## ordered Zn₀.₈Mg₀.₂S (space group No. 82)
ML-GW (G₀W₀@r²SCAN) results
predicted VBM–CBM gap: 4.06 eV

## Ba6As3O2 (space group P-3m1)
ML-r²SCAN+rVV10, quasi-harmonic to first order results
average linear CTE at 300 K (r2SCAN): 16.1 ×10⁻⁶ K⁻¹

## Cs₃KTh₂Se₆ (space group No. 12)
ML-hybrid DFT (HSE06) results
predicted VBM–CBM gap: 3.14 eV

## AuGeAs (space group No. 5), Ga at the As position, defect formation energy minimized over growth conditions
ML-r²SCAN with HSE06 band edges results
remark: further charges may be stable
E_form (EF at midgap): 0.85 eV

## Cs2SnTe3 (space group Cmc21)
ML-hybrid DFT (HSE06) results
predicted VBM–CBM gap: 1.60 eV

## CoPt₃(1 0 0) surface (space group No. 139)
ML-DFT (r2SCAN) results
WF: 5.14 eV

## Ba₄P₂BrClO₈ (space group No. 13)
ML-DFT (r2SCAN) results
predicted VBM–CBM gap: 5.32 eV

## Al₄CrNi₁₄Sb₇Pt₇ (space group No. 31), neutral Ni-site vacancy, nickel chemical potential at its upper limit
ML-DFT (r2SCAN) results
energy of formation: 0.05 eV